Predictions of a model fitted to DFT.

With ML-r2SCAN+rVV10, we obtain for MgAgBi intermetallic in F-43m a reflectance at 633 nm of 43 %. With ML-DFT-r2SCAN, we obtain for Y2FeCuRu2 intermetallic in P-1 a reflectance at 633 nm of 59 %. Calculations on Pd8GaSi2 (palladium gallium silicide) in Immm with ML-DFT-r2SCAN yield a reflectance at 633 nm of 61 %. Calculations on ScAu2Pd4 intermetallic in C2/m with ML-DFT-r2SCAN yield a reflectance at 633 nm of 57 %.